# Approximate values from a learned model

[ML-r2SCAN] Mn4Nb2PtZr (#62): permittivity at 633 nm (ε2) = 26.8
[ML-r2SCAN] IrRh2 (#139): permittivity at 633 nm (ε2) = 36.3
[ML-r2SCAN] CaHfNi2Te4 (#38): permittivity at 633 nm (ε2) = 9.9
[ML-r2SCAN] GeSe2Ta2V7 (#47): permittivity at 633 nm (ε2) = 28.1
[ML-r2SCAN] Ni2CdAsSe4 (I-42m): permittivity at 633 nm (ε2) = 11.0
[ML-r2SCAN] Ag2Ba2Ga3 (#12): permittivity at 633 nm (ε2) = 16.4
[ML-r2SCAN] Co3IrZr4 (#174): permittivity at 633 nm (ε2) = 26.0
[ML-r2SCAN] Au4LaMg2Sr (#123): permittivity at 633 nm (ε2) = 8.7